Surrogate-model predictions for known or invented materials (not simulated directly):

ML-r2SCAN shifted to the HSE06 gap gives CsZnSO₄Cl (P2₁/c) a birefringence at long wavelengths of 0.0242.

ML-r2SCAN shifted to the HSE06 gap predicts that lanthanum oxysulphate (La₂O₂(SO₄)) (I4̄2m) has a birefringence at long wavelengths of 0.0238.

ML-r2SCAN+U shifted to the HSE06 gap gives Sc₂ZnCdBa₃As₂O₅ (P2) a birefringence at long wavelengths of 0.129.

ML-r2SCAN+U+rVV10 shifted to the HSE06 gap gives TlYCdCl6 (Pc) a birefringence at long wavelengths of 0.0257.

ML-r2SCAN+rVV10 shifted to the HSE06 gap predicts that Rb₃K₉P₂S₉ (P3̄m1) has a birefringence at long wavelengths of 0.0214.

ML-r2SCAN shifted to the HSE06 gap predicts that Na5Ho4Si4O16F (I-4) has a birefringence at long wavelengths of 0.0068.

ML-r2SCAN+rVV10 shifted to the HSE06 gap gives GdBO2Br2 (P4mm) a birefringence at long wavelengths of 0.062.

ML-r2SCAN+rVV10 shifted to the HSE06 gap gives CeLi₂CsSb₂ (P3̄c1) a birefringence at long wavelengths of 0.088.

ML-r2SCAN+rVV10 shifted to the HSE06 gap predicts that PuY₃Rb₃S₈ (R3̄m) has a birefringence at long wavelengths of 0.166.

ML-r2SCAN+rVV10 shifted to the HSE06 gap predicts that C₁₃H₇Cl₂FO₂ (P2₁) has a birefringence at long wavelengths of 0.33.

ML-r2SCAN+rVV10 shifted to the HSE06 gap predicts that In₁₂H₂₁ClO₃Mn₂ (P1̄) has a birefringence at long wavelengths of 0.238.

ML-r2SCAN shifted to the HSE06 gap+SOC predicts that UCsO₃F (P2₁/m) has a birefringence at long wavelengths of 0.134.

ML-r2SCAN+rVV10 shifted to the HSE06 gap gives RbNaGeS3 (P-1) a birefringence at long wavelengths of 0.121.

ML-r2SCAN+rVV10 shifted to the HSE06 gap gives C₂H₂BIF₃N (P1̄) a birefringence at long wavelengths of 0.37.

ML-r2SCAN+rVV10 shifted to the HSE06 gap predicts that C₂₈H₃₀N₄O₂S₂ (P1̄) has a birefringence at long wavelengths of 0.47.

ML-r2SCAN shifted to the HSE06 gap gives AgBS₂ (P2₁) a birefringence at long wavelengths of 0.35.